Estimated by a model fitted to DFT

estimated r2SCAN+rVV10 run on NdPt2(110) (Fd-3m)/CoPt(100) (P4/mmm) finished: ideal work of separation (W_sep) = 4.17 J m-2
estimated r2SCAN+rVV10 run on Fm-3m ScSe(100) on Pm-3n Mo3Si(100) finished: ideal work of separation (W_sep) = 2.07 J m-2